Surrogate-model predictions

crystal, symmetry, system, functional, remark, result
TiO₂, "P4₂/mnm, no. 136", "Lu interstitial migration, rutile, q=+3", ML-DFT-r2SCAN, -, migration barrier 1.57 eV
Si2N2O, Cmc21, interstitial Co next to interstitial Na, surrogate DFT-HSE06, -, "binding energy of the complex (Fermi level at the conduction band minimum, positive if bound) 0.02 eV"
diamond cubic Si, -, Coᵢ-Se_Si complex, ML-predicted DFT-HSE06, shallow levels aren't counted, charge-state transition level (+/0) referenced to the VBM 1.02 eV
ordered Hf₀.₅Zr₀.₅O₂, "Pc, no. 7", "Ca_Hf-C_Zr complex, alloy in an ordered configuration", surrogate DFT-HSE06, shallow levels aren't counted, charge-state transition level (4-/6-) referenced to the VBM 5.24 eV
HfO2, Pca21, Mg on Hf's site next to interstitial Cu, surrogate DFT-HSE06, -, "binding energy of the complex (Fermi level at the host's own trapped hole's level, positive if bound) 0.19 eV"
ZnTe, "F4̄3m, no. 216", Si_Te-P_Te complex, ML-DFT-HSE06, -, "binding energy of the complex (neutral pair from neutral constituents, positive if bound) 0.35 eV"
w-AlN, -, O_N-Ni_Al complex, surrogate DFT-HSE06, -, "binding energy of the complex (Ni_Al′ + O_N• → (Ni_Al-O_N)×, positive if bound) 1.15 eV"
rock-salt MgO, -, Nᵢ-Cu_Mg complex, ML-estimated DFT-HSE06, shallow levels aren't counted, charge-state transition level (-/2-) referenced to the VBM 4.47 eV
4H-SiC, -, W_Si-Te_Si complex, ML-DFT-HSE06, -, "binding energy of the complex (Fermi level at the valence band maximum, positive if bound) -1.78 eV"
monoclinic ZrO2, P21/c, interstitial F next to interstitial Na, surrogate DFT-HSE06, -, "binding energy of the complex (Fᵢ′ + Naᵢ• → (Fᵢ-Naᵢ)×, positive if bound) 0.64 eV"
Al2O3, R-3c, "Cr migration by the interstitial mechanism, corundum, charge +1", ML-estimated DFT-r2SCAN, -, migration barrier 3.22 eV
2H-WS₂, "P6₃/mmc, no. 194", Te_S-N_S complex, estimated DFT-HSE06, -, "binding energy of the complex (neutral pair from neutral constituents, positive if bound) 0.18 eV"
c-BN, -, Hᵢ-F_N complex, estimated DFT-HSE06, -, "binding energy of the complex (F_N× + Hᵢ′ → (F_N-Hᵢ)′, positive if bound) 1.95 eV"
alpha-quartz GeO2, P3121, Zr on Ge's site next to interstitial Co, estimated DFT-HSE06, -, "binding energy of the complex (Zr_Ge× + Coᵢ•• → (Zr_Ge-Coᵢ)••, positive if bound) 0.28 eV"
beta-Si3N4, P63/m, Fe on Si's site next to Te on N's site, ML-predicted DFT-HSE06, -, "binding energy of the complex (neutral pair from neutral constituents, positive if bound) 5.17 eV"
cubic In₂O₃, -, Crᵢ-P_In complex, ML-estimated DFT-HSE06, shallow levels aren't counted, charge-state transition level (3+/2+) referenced to the VBM 1.45 eV